Estimates, from a fitted model

Columns: ML-estimated bandgap [eV]; ML-estimated temperature of fusion [K]; ML-estimated characteristic Debye temperature [kelvins]; ML-estimated formation enthalpy [eV/atom]
NaTa4N7 1.6 2100 421 -1.08
Y0.2Lu0.8MnO3 1.3 2100 452 -2.99
GaBiTe2S 0.63 910 170 -0.39
AsSeCl 2.2 490 166 -0.42
YBrO 5.8 1700 261 -3.31
CsPbI1.9Br1.1 2.0 780 109 -1.20
K3SmP2S8 (P21/c) 3.0 1100 219 -1.27
AlCd2InAg2Te6 1.4 1100 163 -0.40
Li0.8Zn0.2Pb1.95Ga0.05N3 1.0 1000 271 0.18
Yb2Y2Te3S3 1.3 1600 203 -1.91
Rb2MoSe3O 1.9 820 140 -1.20
Cs3Sb0.71Bi1.29Cl9 2.8 910 147 -1.60
Ba2PbCu2(SCl)2 2.0 1100 225 -1.51
Ti0.91Si0.09S0.28Se1.72 (P-6m2) 0.29 1300 235 -1.19
K3AsNb2S11 2.1 920 223 -0.91
NaSrAsO4 5.1 1500 392 -2.40
As0.98I0.02PO5 4.5 1100 597 -1.88
Cs0.08SnSe3Pb1.92 0.14 1200 179 -0.49
Rb2NaC5O4 3.9 880 280 -1.02
GeK0.75Na0.25Sb 0.70 810 211 -0.31
Ba0.75In0.25Li2GeS4 3.3 1300 300 -1.34
Sr2Ta4TmLa3O18 4.4 2100 391 -3.50
Cd0.97Ga0.03Se 1.8 1500 183 -0.72
Cs2Te0.95S0.05Cl6 2.8 900 139 -1.44
LiYCO4 6.6 1500 485 -2.72
Na0.8Li0.2Si5H7O2 3.2 540 355 -0.45
Ho9Sb5O5 0.71 2200 237 -2.36
SrPt0.6Mn0.4O3 1.6 1800 354 -2.07
Sm2Sn3Sb2P2S14 1.8 1100 225 -0.85
Mg1.05Tm0.95O3 5.6 2100 507 -3.36
tetragonal CdSnSb2 (I-42d) 0.10 680 196 -0.05
I0.2Cl1.8O7 5.0 240 211 -0.09